Approximate values: calculated results with some random noise added.

For the E$_m$ (3D) of boron diffusing interstitially in fluorite-type cobalt disilicide (Fm$\bar{3}$m) (remark: The final single points moved r2SCAN's barrier by -0.30 eV, so it depends on the k-points, or on which electronic state a run finds; In r2SCAN a form with the displaced host atom further from the guest, or the host further rearranged, lies up to 0.7 eV below the lowest compact form), approximate r²SCAN yields 1.87 eV.
What does approximate HSE give for the energy of partitioning from GaAs into In$_{0.25}$Ga$_{0.75}$As of Ga- or In-site Cd at the In$_{0.25}$Ga$_{0.75}$As-on-GaAs(001) interface (2D concentration of 1.56×10¹⁴ atoms per cm²)? about -0.2 eV.
The binding energy for Ge$_{\mathrm{Ga}}^{•}$ + Va$_{\mathrm{Ga}}$′ → (Ge$_{\mathrm{Ga}}$–Va$_{\mathrm{Ga}}$)$^{×}$ (positive means attraction) for germanium incorporated on the gallium sublattice adjacent to a vacant gallium site in monoclinic gallium sesquioxide (remark: v_Ga can rearrange into a lower defect), according to approximate PBE0, is 0.90 eV.
For substitutional sulfur adjacent to a single vacancy in diamond-cubic germanium, approximate HSE gives the binding energy for neutral pair from neutral constituents (positive means attraction) as about 2.3 eV.
Turning to an YSb/Si(111) stack (remark: this method failed its lab check), the approximate r2SCAN with HSE06 band edges Φ$_{Bp}$ amounts to 0.9 eV.
At the approximate HSE level, the binding energy for neutral pair from neutral constituents (positive means attraction) for substitutional bismuth adjacent to a fluorine interstitial in diamond-cubic germanium (Fd$\bar{3}$m) is 0.67 eV.
The approximate r²SCAN result for the migration energy along [0 0 1] of Hf migration by the interstitial mechanism in SiO2 (P3221, α-quartz, charge +4) (remark: r2SCAN's barrier changed by +0.37 eV from the smaller supercell to the larger, so it may not be converged in the cell's size) is 0.8 eV.
This section concerns Be on amorphous ZrO2 (remark: a learned potential made the glass), whose rigid work of separation in approximate r²SCAN is 2.8 J m⁻².
The approximate r²SCAN prediction for the migration barrier in the (0 0 1) plane of boron diffusing interstitially in hcp titanium (P6$_3$/mmc) is 1.33 eV.
Estimated E$_m$ (3D) for Va$_{\mathrm{In}}$-mediated Be$_{\mathrm{In}}$ diffusion in zinc-blende indium monophosphide (F$\bar{4}$3m, q=-4) (remark: The guest and the vacancy have formal charges of one sign, so they may repel, and be kept together only by the definition) (approximate r²SCAN): 1.93 eV.
For crystalline Pt3Ir on amorphous ZrO2 with 7 O/nm² between them (remark: a learned potential made the glass), the approximate r²SCAN rigid work of separation is about 1.12 J m⁻².
In the case of a vacant oxygen site adjacent to a vacant oxygen site in sinoite (disilicon dinitride oxide), the binding energy for Va$_{\mathrm{O}}^{×}$ + Va$_{\mathrm{O}}^{••}$ → (Va$_{\mathrm{O}}$–Va$_{\mathrm{O}}$)$^{••}$ (positive means attraction) from approximate PBE0 is -0.06 eV.
Turning to Mo0.75W0.25Te2 on WTeS, the approximate r2SCAN+rVV10 with HSE06 band edges conduction band lineup (top layer measured from the bottom layer) amounts to 0.0 eV.
